Crystal, Functional, Gibbs energy of GB segregation [eV]
Bi impurity in Cu at T = 750 K, ML-r²SCAN, -1.0
Mo impurity in Pd at T = 750 K, ML-r²SCAN, -0.2